A fitted model's guesses for real and hypothetical materials

| crystal | space group | system | theory | remark | result |
|---|---|---|---|---|---|
| ZnGeO₃(0001)/BeSe(111)A interface | - | - | ML-r2SCAN+rVV10 | this method failed a lab check | interface separation energy 1.59 J/m^2 |
| a-Ag₂₇Hf₁₄Te₅₉ | - | - | ML-r2SCAN+rVV10 | a learned potential made the glass | ρ 7.56 g/cm³ |
| As(0001)/CaCl₂(010) interface | - | - | ML-r2SCAN+rVV10 | this method failed a lab check | interface separation energy 0.18 J/m^2 |
| In₂Sn₂S₃ | P321, trigonal | - | ML-r2SCAN+rVV10 | - | predicted bandgap energy 0.00 eV |
| K₂SiN₂ | Ibam, orthorhombic | - | ML-r2SCAN | - | incompressibility 54 GPa |
| Li₂SiTe₃ | Cc, monoclinic | lithium vacancy diffusion, ion charge: 1, path: the easiest | ML-HSE06 on a learned potential's paths | - | migration energy barrier 0.35 eV |
| SiGe(110) on a CoAl₂O₄(110) substrate | - | - | ML-r2SCAN+rVV10 with HSE06 band edges | - | VBM of SiGe relative to CoAl₂O₄ 2.64 eV |
| Ba₅SrY₆ | Immm, orthorhombic | - | ML-r2SCAN | - | rigidity modulus 10.7 GPa |
| Fr₄SeF₂ | Cmcm, orthorhombic | - | ML-r2SCAN+rVV10 | - | electron band mass 0.31 m_e |
| Fm-3m GeTe(100) on F-43m BeTe(110) | - | - | ML-r2SCAN+rVV10 with HSE06 band edges | - | VBM of GeTe relative to BeTe 0.87 eV |
| La₁₁Mg₂Al₂Ga₆P₃Ru₆ | Pmm2, orthorhombic | neutral gallium monovacancy (V_{Ga}), Ga-rich conditions | ML-r2SCAN | - | defect formation energy 1.96 eV |
| β-Al1.5In0.5O3/β-Al1.5Ga0.5O3 on β-Al0.75Ga1.25O3(001) | - | - | an ML model of a dielectric-dependent hybrid + SOC | this method failed a lab check | VBM of β-Al₁.₅In₀.₅O₃ relative to β-Al₁.₅Ga₀.₅O₃ 0.15 eV |